Formula & Space group & Theory & Permittivity at 633 nm (ε2) \\
\hline
Mg4Sn3 & Immm, #71 & ML-r2SCAN meta-GGA & 25.5 \\